a TaCu3S4(110) slab [P-43m, cubic] was studied in ML-r2SCAN+rVV10, where its estimated Eg(surface) equals 1.79 eV. Within ML-r²SCAN, the (110) surface of MgSr2O6 [P42/mnm] is found to have an estimated Eg(surface) of 2.44 eV. Within ML-r²SCAN, the (110) surface of SrPtOS2 [Fdd2] is found to have an estimated Eg(surface) of 0.70 eV. The (111) surface of C5H12N2O [P21/c] was studied in ML-r²SCAN, where its estimated Eg(surface) equals 4.27 eV. a SnRb2Ge2Te4Se(310) slab [C2/c, monoclinic] was studied in ML-r2SCAN+rVV10, where its estimated Eg(surface) equals 0.75 eV. Within ML-r2SCAN+rVV10, the (0001) surface of Bi2TeS2 [R-3m] is found to have an estimated Eg(surface) of 1.16 eV. a Zn2SiO4(100) slab [Pnma, orthorhombic] was studied in ML-r²SCAN, where its estimated Eg(surface) equals 3.19 eV. a SiSe2O6(001) slab [P21/c, monoclinic] was studied in ML-r²SCAN, where its estimated Eg(surface) equals 4.06 eV. Within ML-r²SCAN, a Co3B7O13I(01-15) slab [R3c, rhombohedral] is found to have an estimated Eg(surface) of 2.46 eV. Within ML-r²SCAN, the (001) surface of Mg2SnO4 [Cmmm] is found to have an estimated Eg(surface) of 2.71 eV. Within ML-r2SCAN+rVV10, the (10-10) surface of Sr2MgBi2 [P-3m1] is found to have an estimated Eg(surface) of 0.59 eV. an AlZn3GdBaO7(11-20) slab [P63mc, hexagonal] was studied in ML-r²SCAN, where its estimated Eg(surface) equals 2.68 eV. Within ML-r²SCAN, a NbNdNaRbO5(100) slab [P4/nmm, tetragonal] (remark: 4f levels left out) is found to have an estimated Eg(surface) of 3.34 eV. Within ML-r²SCAN, an YSCl(101) slab [P4/nmm, tetragonal] is found to have an estimated Eg(surface) of 2.19 eV. Within ML-r²SCAN, a Sn2Ba3(105) slab [P43212, tetragonal] is found to have an estimated Eg(surface) of 0.13 eV. a Nb2Ba3O8(100) slab [C2/m, monoclinic] was studied in ML-r²SCAN, where its estimated Eg(surface) equals 4.31 eV.